Estimates for ideal, clean interfaces

gold(I) bromide (001) with an yttrium hexaboride (111) overlayer was studied in ML-estimated r2SCAN+rVV10 (remark: this method failed a lab check: work of separation), where its work of separation equals 0.44 J/m².